## Fe₂In₂Be in I4/mcm, V(Fe)[0], iron-rich environment
ML-r2SCAN results
E_f: 0.63 eV

## SnAg₄Sc in P6/mmm, V(Ag)[0], silver-rich environment
ML-r2SCAN results
E_f: 0.40 eV

## Ag₂RaTe₂ in P3̄m1, V(Te)[0], tellurium-rich environment
ML-r2SCAN+rVV10 results
E_f: 2.54 eV

## In₇YN₈ in Cm, V(N)[0], nitrogen-rich environment
ML-r2SCAN results
E_f: 0.57 eV